1L-MoTe2 supported on Ag(110) by ML-r2SCAN+rVV10 with HSE06 band edges (remark: this method failed a lab check) → electron barrier height 0.40 eV